Estimates from a network trained on simulations (not first-principles results):

| compound | symmetry | functional | P-wave velocity VP [km s⁻¹] |
|---|---|---|---|
| Ca4Mg24Sc3Sb | Pmn21 | ML-DFT (r2SCAN) | 5.69 |
| CaAgF4 | C2/c | ML-DFT (r2SCAN) | 4.88 |
| Sr3In9Ga2 | Immm | ML-DFT (r2SCAN) | 3.14 |
| TiSiHfO6 | P-31c | ML-r2SCAN+U | 8.07 |
| RbMnOsO6 | P312 | ML-DFT (r2SCAN) | 4.08 |
| Ba2Rh3Ge | Pmm2 | ML-DFT (r2SCAN) | 3.70 |
| Ac4H14MnAs8O6 | P21 | ML-r2SCAN+rVV10 | 3.21 |
| Ti6ZnAl5 | P-3m1 | ML-DFT (r2SCAN) | 7.18 |
| Ba7Al4Se13 | C2/c | ML-r2SCAN+rVV10 | 3.64 |
| MnRh2InAl | I-4m2 | ML-DFT (r2SCAN) | 5.08 |
| CuAlHfSb2Se | Cmcm | ML-r2SCAN+rVV10 | 4.13 |
| Ti4Si2CO | P-3m1 | ML-DFT (r2SCAN) | 8.51 |